Estimated by a model fitted to DFT

[estimated hybrid DFT (HSE06)] α-BeO, Mg at the Be position paired with Ga at the Be position (Mg_Be–Ga_Be) (remark: shallow levels aren't counted): (+/−) transition level below the conduction band = 2.53 eV
[ML-hybrid DFT (HSE06)] hexagonal GaN, Li interstitial paired with the Co interstitial (Li_i–Co_i) (remark: shallow levels aren't counted): (3+/2+) triple donor level above the valence band = 0.87 eV
[estimated hybrid DFT (HSE06)] wurtzite ZnO, Se at the O position paired with Re at the Zn position (Se_O–Re_Zn): complex binding energy ((Re_Zn-Se_O)^2+ formed from Re_Zn^2+ + Se_O^0, energy released on pairing) = 0.16 eV
[ML-predicted DFT (r2SCAN)] zircon-type ZrSiO4 (I41/amd, no. 141), Fe hopping between interstitial positions, 1+ charge state: migration barrier = 0.44 eV
[ML-estimated hybrid DFT (HSE06)] α-Al2O3 (R-3c), interstitial Co next to interstitial H: complex binding energy (E_F at midgap, energy released on pairing) = 0.07 eV
[ML-hybrid DFT (HSE06)] C (Fd-3m, no. 227), Cu interstitial paired with Ga on a lattice site (Cu_i–Ga_C) (remark: shallow levels aren't counted): (−/2−) double acceptor level above the valence band = 5.19 eV
[ML-predicted hybrid DFT (HSE06)] rutile TiO2 (P42/mnm, no. 136), F interstitial paired with Sc at the Ti position (F_i–Sc_Ti): complex binding energy ((Sc_Ti-F_i)^0 formed from Sc_Ti^- + F_i^+, energy released on pairing) = 0.46 eV
[ML-predicted hybrid DFT (HSE06)] monoclinic HfO2 (P21/c), interstitial C next to interstitial vanadium (V, which isn't a vacancy): complex binding energy (neutral pair from neutral constituents, energy released on pairing) = 2.47 eV